Sr2Cu(SeO3)3 [P-1], interstitial Cu, in the growth that favours it most by ML-r2SCAN with HSE06 band edges (remark: further charges may be stable) -> formation energy with the Fermi level at midgap 1.5 eV
Ti3Cu4 on InAlAs2(110) by ML-DFT-r2SCAN -> γ_int 0.1 J m-2
C₁₁H₁₉ClN₂Mn [P-1] by ML-r2SCAN+rVV10 -> CBM effective mass 10 m_0
AgMnCr₄S₈ [F-43m] by ML-DFT-r2SCAN -> plasma frequency ωp 1.5 eV
Si₀.₇₄₂N₀.₂₅₈:H glass (34 at.% H, density 2.018 g/cm³) by ML-r2SCAN+rVV10 (remark: a learned potential made the glass) -> modulus of elasticity 73 GPa
Li₃MoN₃ [Cc] by ML-DFT-r2SCAN -> B0 76 GPa
amorphous Ga52Ti48 oxynitride with 40% N by an ML model of a learned potential -> volumetric mass density 4.6 g cm⁻³
AgCN₄H₄ [P-1] by ML-DFT-HSE06 -> optical permittivity ε_opt 3.3
Ca6Sc2GaIr3Rh3 [Imm2] by ML-DFT-r2SCAN -> plasma frequency ωp 3.0 eV
NiAl(110) on a Si₂N₂O(010) (sinoite structure) substrate by ML-r2SCAN+rVV10 with HSE06 band edges -> electron injection barrier 4.1 eV
CH₅NTeZn [Pbca] by ML-r2SCAN+rVV10 -> CBM effective mass 0.5 m_0
amorphous Ge65Te35 by ML-r2SCAN+D3 (remark: a learned potential made the glass) -> estimated electronic gap not counting tail states 1.1 eV
Cr(110) on a Sc₂Si₂O₇(110) (thortveitite structure) substrate by ML-r2SCAN+rVV10 (remark: this method failed a lab check) -> reversible work per unit area to separate the interface into two free surfaces 1.5 J m-2
Si-Y-O-N glass (cation ratio Si:Y = 55:45, N/(N+O) = 0.4) by ML-DFT-r2SCAN (remark: a learned potential made the glass) -> formation energy -2.5 eV atom⁻¹
Ce₃FeGe(115) slab [Fmmm] by ML-DFT-r2SCAN -> surface energy σ 0.9 J m-2
crystalline VW on amorphous HfSiO4 with 2 O/nm² between them by ML-DFT-r2SCAN (remark: a learned potential made the glass) -> unrelaxed Wad 1.9 J m-2
Ca₃Fe₂Ti₂SiO₁₂ [I4₁/acd] by ML-HSE06, on the structure from r2SCAN+U -> optical permittivity ε_opt 3.9
In₀.₅Al₀.₅As₀.₅₆₂₅P₀.₄₃₇₅–Al₀.₅₆₂₅Ga₀.₄₃₇₅As₀.₄₃₇₅Sb₀.₅₆₂₅ heterointerface grown on InP(001) by ML-HSE06+SOC (remark: this method failed a lab check) -> barrier height for electrons going from In₀.₅Al₀.₅As₀.₅₆₂₅P₀.₄₃₇₅ to Al₀.₅₆₂₅Ga₀.₄₃₇₅As₀.₄₃₇₅Sb₀.₅₆₂₅ 0.4 eV
Pd₄Ag₄Au(001) slab [I4/mmm] by ML-DFT-r2SCAN -> surface energy σ 1.3 J m-2
LiInMgGaOx glass (Li:In:Mg:Ga = 57:21:13:9) by ML-DFT-r2SCAN (remark: a learned potential made the glass) -> low-frequency dielectric constant 11
Ca2Ge3Rh5Br25 [P21] by ML-DFT-r2SCAN -> ΔHf -0.8 eV atom⁻¹
monolayer HfS2 on Ru(11-20) by ML-r2SCAN+rVV10 -> work per unit area to rigidly separate the interface 2.8 J m-2
amorphous Si71La16Al13 oxide by ML-DFT-r2SCAN (remark: a learned potential made the glass) -> estimated E_gap (incl. tail states) 4.4 eV
ZnAlAsSe [R3m], (11-20) surface by ML-r2SCAN+rVV10 -> E_vac − E_VBM 5.8 eV